amorphous Co47B16Fe30Si7 was studied in ML-DFT-r2SCAN (remark: a learned potential made the glass), where its dens. equals 7.7 g/cm^3. a-Fe0.88Nb0.06Ta0.06 was studied in ML-DFT-r2SCAN (remark: a learned potential made the glass), where its dens. equals 8.6 g/cm^3. melt-quenched amorphous aluminum lanthanum oxynitride (Al0.8La0.2O1.225N0.183) was studied in ML-r²SCAN+rVV10 (remark: a learned potential made the glass), where its dens. equals 4.0 g/cm^3. amorphous Hf50La36Bi14 oxide was studied in ML-r²SCAN+rVV10 (remark: a learned potential made the glass), where its dens. equals 8.1 g/cm^3. Within ML-r²SCAN+rVV10, amorphous Y94Ti6 oxide (remark: a learned potential made the glass) is found to have a dens. of 5.0 g/cm^3. Within ML-r²SCAN+rVV10, melt-quenched amorphous Te0.64Ta0.14Ti0.12Bi0.1O2.02 (remark: a learned potential made the glass) is found to have a dens. of 6.0 g/cm^3. Within ML-r²SCAN+rVV10, melt-quenched amorphous P0.47Nb0.34Pb0.19O2.21 (remark: a learned potential made the glass) is found to have a dens. of 4.3 g/cm^3. amorphous Ga70As30 oxide was studied in ML-r²SCAN+rVV10 (remark: a learned potential made the glass), where its dens. equals 4.8 g/cm^3.